Q: What does ML-r2SCAN with HSE06 band edges give for the Mo₂S₃/GaN(0001) interface (remark: this method failed a lab check)?
A: The electron injection barrier is 0.3 eV.

Q: What does ML-r2SCAN with HSE06 band edges give for the V₂Ga₅/ZnO(0001) interface (remark: this method failed a lab check)?
A: The electron injection barrier is 0.1 eV.

Q: What does ML-r2SCAN with HSE06 band edges give for the YIr/Si(110) interface, with segregated B (remark: this method failed a lab check)?
A: The electron injection barrier is 0.5 eV.

Q: What does ML-r2SCAN with HSE06 band edges give for MoNi4 on Ga2AsP(001) (remark: this method failed a lab check)?
A: The electron injection barrier is 1.1 eV.

Q: What does ML-r2SCAN with HSE06 band edges give for the ScPd/N-terminated diamond(110) interface (remark: this method failed a lab check)?
A: The electron injection barrier is 2.6 eV.

Q: What does ML-r2SCAN with HSE06 band edges give for RuGa on AlGaN2(10-10) (remark: this method failed a lab check)?
A: The electron injection barrier is 2.0 eV.

Q: What does ML-r2SCAN with HSE06 band edges give for the TiAl₂/3C-SiC(110) interface (remark: this method failed a lab check)?
A: The electron injection barrier is 0.5 eV.

Task: estimate the ML-r2SCAN with HSE06 band edges result for the Pt₃Pb/Ge(111) interface (remark: this method failed a lab check).
Answer: electron injection barrier 0.7 eV

Task: estimate the ML-r2SCAN with HSE06 band edges result for the ZrRu/GaAs(110) interface (remark: this method failed a lab check).
Answer: electron injection barrier 0.5 eV

Task: estimate the ML-r2SCAN with HSE06 band edges result for the Nb₃Ge/3C-SiC(110) interface (remark: this method failed a lab check).
Answer: electron injection barrier 0.4 eV

Task: estimate the ML-r2SCAN with HSE06 band edges result for HfGe on α-Ga2O3(0001) (remark: this method failed a lab check).
Answer: electron injection barrier 0.2 eV

Task: estimate the ML-r2SCAN with HSE06 band edges result for the TiRh₃/InAlP₂(001) interface (remark: this method failed a lab check).
Answer: electron injection barrier 1.1 eV

Task: estimate the ML-r2SCAN with HSE06 band edges result for the Sc₅Si₃/Si(100) interface, with segregated Li (remark: this method failed a lab check).
Answer: electron injection barrier 0.1 eV

Task: estimate the ML-r2SCAN with HSE06 band edges result for HfRu on SiGe(001) (remark: this method failed a lab check).
Answer: electron injection barrier 0.6 eV

Task: estimate the ML-r2SCAN with HSE06 band edges result for NiAs2 on 3C-SiC(110) (remark: this method failed a lab check).
Answer: electron injection barrier 0.6 eV

Task: estimate the ML-r2SCAN with HSE06 band edges result for the ZrNi₂Ga/ZnSe(001) interface (remark: this method failed a lab check).
Answer: electron injection barrier 0.9 eV